{"formula": "Cs7Fe4", "sg": "C2/m", "case": "(110) surface", "xc": "ML-DFT-PBEsol", "surface formation energy [J m-2]": 0.11}
{"formula": "Cu3Au2Al2(0 0 1) slab", "sg": "C2/m", "xc": "ML-DFT-r2SCAN", "work function Φ [eV]": 4.64}